Surrogate-model predictions

- Fm-3m Co(100) on I4/mmm Gd2BiO2(001): estimated r2SCAN+rVV10 interfacial work of separation 2.8 J m-2
- cubic BaSnO₃(100)/tetragonal AlGaAs₂(100) [zincblende (110)] interface: estimated r2SCAN+rVV10 interfacial work of separation 1.6 J m-2
- monoclinic Bi₂Se₃O₁₀(100)/monoclinic Bi₂O₃(10-1) interface: estimated r2SCAN+rVV10 interfacial work of separation 0.6 J m-2
- α-Pt₂Si(101)/fcc Ac(111) interface: estimated r2SCAN+rVV10 interfacial work of separation 3.4 J m-2
- I4/mcm Ni2B(110) on P213 PtAl(100): estimated r2SCAN+rVV10 interfacial work of separation 3.6 J m-2
- P63/mmc Cd(0001) on Cmc21 Si2N2O(110): estimated r2SCAN+rVV10 (remark: this method failed a lab check: work of separation) interfacial work of separation 0.9 J m-2
- zircon-type HfSiO₄(110)/cubic KCl(100) interface: estimated r2SCAN+rVV10 interfacial work of separation 0.3 J m-2
- monoclinic Ni₃Sn₄(100)/zircon-type CaCrO₄(110) interface: estimated r2SCAN+rVV10 (remark: this method failed a lab check: work of separation) interfacial work of separation 1.1 J m-2
- cubic TaIr₃(111)/bcc Ta(111) interface: estimated r2SCAN+rVV10 interfacial work of separation 4.9 J m-2
- antifluorite K₂S(111)/tetragonal SnO(001) interface: estimated r2SCAN+rVV10 interfacial work of separation 0.2 J m-2
- β-Ta₂N(0001)/bcc Cs(110) interface: estimated r2SCAN+rVV10 interfacial work of separation 1.5 J m-2
- tetragonal Ta₄N₅(001)/tetragonal Nb₃Si₂(100) interface: estimated r2SCAN+rVV10 interfacial work of separation 3.6 J m-2